Surrogate-model predictions

| formula | functional | work of separation [J/m²] |
|---|---|---|
| C2/m BiS2 (110) on a F-43m CdTe (110) substrate | ML-estimated r2SCAN+rVV10 | 0.5 |